# Learned estimates of DFT results for possibly hypothetical materials (not first-principles results)

ZrOS(110) [P213]/InSe(0001) [R3m] stack by ML-r²SCAN+rVV10 (remark: this method failed a lab check) → work of separation 0.27 J/m²
zinc carbonate (ZnCO3) (C2, No. 5), (3 0 -1) facet by ML-DFT (r2SCAN) → ionization energy 7.04 eV
interface of InP with AlAs0.5625P0.4375, (001) orientation, at the in-plane lattice constant of GaAs by ML-HSE06 with spin–orbit coupling (remark: this method failed a lab check) → electron barrier from the first layer into the second 0.11 eV
amorphous SiO2/HfO2 with a mixed-oxide dipole layer (75% Y, 25% Lu) by ML-DFT (r2SCAN) (remark: a learned potential made the glass; this method failed a lab check; the HfO2 is largely crystalline) → threshold shift -0.348 V
amorphous Ge31As24Se45 by ML-r²SCAN+rVV10 (remark: a learned potential made the glass) → Young's modulus 24.5 GPa
ZrSrSi2O7 (C2, No. 5) by ML-DFT (r2SCAN) → electronic permittivity 3.18
Ca4TiH2O7 (P4/nmm, No. 129) by ML-DFT (LDA) → formation energy -2.85 eV per atom
a-Sb18Se50S32 by ML-r²SCAN with HSE06's shift (remark: a learned potential made the glass; this method failed a lab check) → predicted Tauc gap 1.40 eV
(2 0 -1)-oriented Sr3Ag4Au2 surface (C2/m, No. 12) by ML-RPBE → adsorption energy of N by RPBE 1.15 eV
Co7P4 (P-6m2, No. 187) by ML-r²SCAN+rVV10 → mean linear thermal expansion at 300 K 10.7 ppm/K
(2 1 0)-oriented Na2MnF6 surface (P42/mnm, No. 136) by ML-r²SCAN+U → surface energy 0.41 J/m²
α-Ga2O3(0001) with a Tm overlayer by ML-DFT (r2SCAN) → interface energy -7.09 J/m²
C (P63/mmc), dilute Co solute by ML-r²SCAN+rVV10 → heat of solution from its element 5.32 eV
Cr2MnWN (P4/mmm, No. 123) by ML-DFT (r2SCAN) → predicted band gap 0.00 eV
amorphous As68Sc32 oxide by ML-r²SCAN+rVV10 (remark: a learned potential made the glass) → density 4.05 g/cm³
RbP3O8 (Pc, No. 7) by ML-DFT (r2SCAN) → hole mass 14.3 m_e
amorphous 47.1Al2O3-45.6GeO2-7.4ZrO2 (mol%) by ML-r²SCAN with HSE06's shift (remark: a learned potential made the glass; this method failed a lab check) → predicted Tauc gap 4.88 eV
K2Ag2Ir (Immm, No. 71) by ML-DFT (r2SCAN) → phonon-limited resistivity at 300 K 17.7 μΩ cm
interface of Si0.3125Ge0.6875 with Si0.125Ge0.875, (001) orientation, at the in-plane lattice constant of Ge by ML-HSE06 with spin–orbit coupling (remark: this method failed a lab check) → electron barrier from the first layer into the second 0.17 eV
CdRuF6 (R-3, No. 148) by ML-r²SCAN+U and HSE06 → electronic permittivity 2.53
CuSe2(010) [Pnnm]/GeTe(110) [Fm-3m] stack by ML-r²SCAN+rVV10 (remark: this method failed a lab check) → work of separation 0.46 J/m²
YbAl5 (I4/mmm) by ML-DFT (r2SCAN) → predicted band gap 0.00 eV
europium(II) tungstate (EuWO4) (I41/a, No. 88) by ML-PBEsol+U → electronic permittivity 4.87
Zn8Cd32Se5S35 (P21, No. 4) by ML-r²SCAN+rVV10 → hole mass 1.28 m_e
amorphous 64.7SnO2-15.6In2O3-15.6HfO2-4.2Ga2O3 (mol%) by ML-DFT (r2SCAN) (remark: a learned potential made the glass) → static dielectric constant 15.4
Ca6Mg5Hg2Sb14 (F222, No. 22) by ML-r²SCAN+rVV10 → bulk modulus 41.0 GPa
Cd5AlSb2As3 (Cc), (010) surface by ML-r²SCAN+rVV10 → ionization energy 4.87 eV
InP(110) with a ZrRu overlayer by ML-r²SCAN with HSE06 band edges (remark: this method failed a lab check) → electron barrier 0.26 eV
amorphous As55Al45 oxide by an ML model of a learned potential → density 3.27 g/cm³
C6H5Ag2BrO5S (P21/c, No. 14) by ML-r²SCAN+rVV10 → electron effective mass 3.6 electron masses
Ir(VO)2(SO4)2·4H2O (P-1) by ML-r²SCAN+U (remark: without LO-TO splitting) → highest zone-center phonon 3746 cm⁻¹
amorphous 81SnO2-14ZrO2-5ZnO (mol%) by ML-r²SCAN with HSE06's shift (remark: a learned potential made the glass; this method failed a lab check) → predicted Tauc gap 2.67 eV